{"formula": "Rb3LiS2", "sg": "P-4m2", "xc": "ML-r2SCAN+rVV10", "electron effective mass for density of states calculations [m_e]": 0.36}
{"formula": "trigonal F6LiNaNp", "sg": "P-31c, #163", "xc": "ML-DFT (r2SCAN)", "electron effective mass for density of states calculations [m_e]": 36}